triclinic Ba4MgZnAs2P2 (P-1) | ML-r²SCAN+rVV10 | shear modulus 20.8 GPa
La5Al6Ni2Ag2 (Pm) | ML-r²SCAN | shear modulus 28.9 GPa
rhombohedral Cs2Ba2TeS2 (R-3m) | ML-r²SCAN+rVV10 | shear modulus 11.1 GPa
cubic Y4IrGa12 (Im-3m) | ML-r²SCAN | shear modulus 59 GPa
monoclinic Dy2Nb3Mg4 (P2_1/c) | ML-r²SCAN | shear modulus 28.5 GPa
monoclinic Nb5B3 (P2/m) | ML-r²SCAN | shear modulus 152 GPa
orthorhombic Rh4Pd (Pmm2) | ML-r²SCAN+rVV10 | shear modulus 121 GPa
monoclinic Ba4Mg26Zn9Pt (C2/m) | ML-r²SCAN+rVV10 | shear modulus 22.6 GPa